Machine-learning estimates, not calculations

estimated DFT-HSE06 predicts that interstitial Be next to interstitial Ni in monoclinic ZrO2 [P21/c] has an E$_{bind}$ (positive = bound) for Be$_{i}$[-1] + Ni$_{i}$[-1] → (Be$_{i}$–Ni$_{i}$)[-2] of 0.69 eV. ML-predicted DFT-r2SCAN predicts that the Bi–vacancy pair moving on the C sublattice in SiC [P6$_{3}$mc, no. 186] (4H, charge state 0) has a migration barrier of 5.31 eV. surrogate DFT-HSE06 predicts that a complex of Li replacing Si and C replacing Si in alpha-quartz SiO$_{2}$ (remark: shallow levels aren't counted) has an acceptor ionization energy (0/-1) of 2.37 eV. ML-predicted DFT-HSE06 gives a complex of Li replacing In and Ca replacing Ga in InGaZnO$_{4}$ [P2/m, no. 10] (ordered alloy) (remark: shallow levels aren't counted) an acceptor ionization energy (0/-1) of 0.99 eV. ML-predicted DFT-HSE06 gives a complex of interstitial Fe and B replacing Ga in GaN (remark: shallow levels aren't counted) an E(+1/0) - E$_{VBM}$ of 2.72 eV. ML-predicted DFT-HSE06 gives a complex of a native O interstitial and Li replacing In in bixbyite In$_{2}$O$_{3}$ [Ia-3, no. 206] an E$_{bind}$ (positive = bound) for Fermi level at the conduction band minimum of 0.38 eV. ML-predicted DFT-HSE06 gives a complex of Mn replacing Ga and Li replacing Ga in beta-Ga$_{2}$O$_{3}$ [C2/m, no. 12] an E$_{bind}$ (positive = bound) for neutral pair from neutral constituents of 1.41 eV. ML-predicted DFT-HSE06 predicts that a complex of a substitutional Au dopant and a substitutional Au dopant in C [Fd-3m, no. 227] has an E$_{bind}$ (positive = bound) for Au$_{C}$[-1] + Au$_{C}$[0] → (Au$_{C}$–Au$_{C}$)[-1] of 5.14 eV. ML-estimated DFT-r2SCAN predicts that As hopping between interstitial positions in LaAlO$_{3}$ [R-3c, no. 167] (rhombohedral, charge state +3) has a migration barrier of 2.02 eV. ML-estimated DFT-HSE06 gives Ba migration by the interstitial mechanism in GeO2 [P3121] (α-quartz, charge +2) a migration barrier of 0.39 eV. estimated DFT-HSE06 gives a complex of Hf replacing Al and Fe replacing Al in α-Al$_{2}$O$_{3}$ [R-3c, no. 167] (remark: shallow levels aren't counted) a donor ionization energy (+1/0) of 4.68 eV. estimated DFT-HSE06 gives a complex of interstitial Be and C replacing O in HfO$_{2}$ [Pca2$_{1}$, no. 29] an E$_{bind}$ (positive = bound) for neutral pair from neutral constituents of 4.69 eV. ML-estimated DFT-HSE06 predicts that a complex of Na replacing W and F replacing Se in 2H-WSe$_{2}$ [P6$_{3}$/mmc, no. 194] has an E$_{bind}$ (positive = bound) for neutral pair from neutral constituents of 2.81 eV. ML-estimated DFT-r2SCAN gives W hopping between interstitial positions in InP (charge state +1) a migration barrier of 1.16 eV. ML-DFT-r2SCAN predicts that Au hopping between interstitial positions in GaSb (charge state +1) has a migration barrier of 0.33 eV. ML-DFT-r2SCAN gives N migration by the interstitial mechanism in SrTiO3 [I4/mcm] (tetragonal, charge +1) a migration barrier of 1.28 eV. ML-DFT-r2SCAN predicts that Ga migration by the interstitial mechanism in Si2N2O [Cmc21] (orthorhombic, charge +3) has a migration barrier of 0.76 eV. surrogate DFT-HSE06 gives a complex of a native Zn interstitial and interstitial N in ZnO an E$_{bind}$ (positive = bound) for neutral pair from neutral constituents of 2.81 eV. estimated DFT-HSE06 gives a complex of Sr replacing Si and Cd replacing Hf in HfSiO$_{4}$ [I4$_{1}$/amd, no. 141] (remark: shallow levels aren't counted) an E(+2/+1) - E$_{VBM}$ of 0.29 eV. estimated DFT-r2SCAN gives W hopping between interstitial positions in YOF [R-3m, no. 166] (rhombohedral, charge state +1) a migration barrier of 1.73 eV. ML-DFT-HSE06 gives a complex of a S vacancy defect and As replacing Mo in 2H-MoS$_{2}$ (remark: shallow levels aren't counted) an acceptor ionization energy (0/-1) of 0.39 eV. ML-DFT-HSE06 gives a complex of a native As interstitial and In replacing Ga in GaAs an E$_{bind}$ (positive = bound) for In$_{Ga}$[0] + As$_{i}$[-1] → (In$_{Ga}$–As$_{i}$)[-1] of 0.06 eV. surrogate DFT-HSE06 gives a complex of S replacing O and Fe replacing Zr in HfZrO$_{4}$ [Pc, no. 7] (ordered alloy) an E$_{bind}$ (positive = bound) for neutral pair from neutral constituents of 1.82 eV. ML-estimated DFT-HSE06 predicts that a complex of interstitial Cr and Si replacing Sn in rutile SnO$_{2}$ has an E$_{bind}$ (positive = bound) for Si$_{Sn}$[0] + Cr$_{i}$[0] → (Si$_{Sn}$–Cr$_{i}$)[0] of 0.78 eV.